# A fitted model's guesses for known or invented materials (not calculations)

Calculations on S57Sb23Ge20 glass with ML-DFT-HSE06 (remark: a learned potential made the glass) yield an estimated E_g excluding tail states of 2.33 eV. With ML-DFT-HSE06, we obtain for amorphous Si52La29Mg19 oxide (remark: a learned potential made the glass) an estimated E_g including tail states of 5.70 eV. Calculations on Si0.8Hf0.2O1.26N0.49 glass with ML-DFT-r2SCAN (remark: a learned potential made the glass) yield an estimated E_g including tail states of 3.17 eV. Calculations on S64Ge18As18 glass with ML-r2SCAN+D3 (remark: a learned potential made the glass) yield an estimated E_g excluding tail states of 2.36 eV. With ML-DFT-HSE06, we obtain for Se50As28Te10Sb6Ge6 glass (remark: a learned potential made the glass) an estimated E_g excluding tail states of 2.00 eV. Calculations on Se46Te41Sb13 glass with ML-r2SCAN+D3 (remark: a learned potential made the glass) yield an estimated E_g excluding tail states of 0.96 eV. Calculations on Si0.75Ta0.19Mg0.06O1.04N0.66 glass with ML-DFT-r2SCAN (remark: a learned potential made the glass) yield an estimated E_g including tail states of 2.42 eV. Calculations on amorphous Sb57Sc38Al5 oxynitride with 17% N with ML-DFT-r2SCAN (remark: a learned potential made the glass) yield an estimated E_g including tail states of 2.48 eV. With ML-DFT-HSE06, we obtain for Se59As19Ga14Ge8 glass (remark: a learned potential made the glass) an estimated E_g excluding tail states of 2.18 eV. With ML-r2SCAN+D3, we obtain for Ge54Te21As17Se8 glass (remark: a learned potential made the glass) an estimated E_g excluding tail states of 1.11 eV. Calculations on Si0.4Y0.4La0.2O0.87N0.55 glass with ML-DFT-r2SCAN (remark: a learned potential made the glass) yield an estimated E_g including tail states of 3.08 eV. With ML-r2SCAN+D3, we obtain for S74Se18Ga5Te3 glass (remark: a learned potential made the glass) an estimated E_g excluding tail states of 1.84 eV. Calculations on S76Ga24 glass with ML-DFT-HSE06 (remark: a learned potential made the glass) yield an estimated E_g excluding tail states of 2.38 eV. With ML-DFT-HSE06, we obtain for SiO2-SrO glass (molar ratio 80:20) (remark: a learned potential made the glass) an estimated E_g including tail states of 5.43 eV. With ML-DFT-HSE06, we obtain for SiO2-Sc2O3 glass (molar ratio 90.7:9.3) (remark: a learned potential made the glass) an estimated E_g including tail states of 5.84 eV. Calculations on amorphous Si92Sr8 oxide with ML-DFT-r2SCAN (remark: a learned potential made the glass) yield an estimated E_g including tail states of 4.56 eV. With ML-r2SCAN+D3, we obtain for Se82Sb18 glass (remark: a learned potential made the glass) an estimated E_g excluding tail states of 1.12 eV. Calculations on amorphous Si63Mg27Ti10 oxynitride with 30% N with ML-DFT-r2SCAN (remark: a learned potential made the glass) yield an estimated E_g including tail states of 2.24 eV. With ML-DFT-r2SCAN, we obtain for amorphous Si56La34Y10 oxynitride with 6% N (remark: a learned potential made the glass) an estimated E_g including tail states of 4.03 eV. Calculations on amorphous S oxynitride with 23% N with ML-DFT-HSE06 (remark: a learned potential made the glass) yield an estimated E_g including tail states of 4.17 eV. With ML-DFT-r2SCAN, we obtain for Ga0.9Mg0.1O0.98N0.31 glass (remark: a learned potential made the glass) an estimated E_g including tail states of 2.47 eV. Calculations on Si0.76La0.18Sc0.06O1.32N0.37 glass with ML-DFT-HSE06 (remark: a learned potential made the glass) yield an estimated E_g including tail states of 4.62 eV. With ML-DFT-r2SCAN, we obtain for amorphous Al70Si20Sc10 oxide (remark: a learned potential made the glass) an estimated E_g including tail states of 4.32 eV. Calculations on amorphous As32Sb23S27Se18 with ML-r2SCAN+D3 (remark: a learned potential made the glass) yield an estimated E_g excluding tail states of 1.57 eV. Calculations on amorphous Si95Sc5 oxide with ML-DFT-HSE06 (remark: a learned potential made the glass) yield an estimated E_g including tail states of 6.26 eV. With ML-DFT-HSE06, we obtain for SiO2-TiO2-Y2O3 glass (molar ratio 72.3:23:4.7) (remark: a learned potential made the glass) an estimated E_g including tail states of 4.76 eV. With ML-DFT-r2SCAN, we obtain for amorphous Ti37Sc28S27Y8 oxide (remark: a learned potential made the glass) an estimated E_g including tail states of 3.05 eV. With ML-DFT-HSE06, we obtain for Al2O3-SiO2-La2O3 glass (molar ratio 29.3:57.1:13.6) (remark: a learned potential made the glass) an estimated E_g including tail states of 5.60 eV. Calculations on TiO2-Sc2O3 glass (molar ratio 92.5:7.5) with ML-DFT-r2SCAN (remark: a learned potential made the glass) yield an estimated E_g including tail states of 2.80 eV. With ML-DFT-HSE06, we obtain for amorphous Y55Si31Al14 oxynitride with 20% N (remark: a learned potential made the glass) an estimated E_g including tail states of 4.39 eV. Calculations on S54As36Al10 glass with ML-r2SCAN+D3 (remark: a learned potential made the glass) yield an estimated E_g excluding tail states of 1.92 eV. Calculations on amorphous La50Si33Y13Ti4 oxynitride with 31% N with ML-DFT-r2SCAN (remark: a learned potential made the glass) yield an estimated E_g including tail states of 2.91 eV.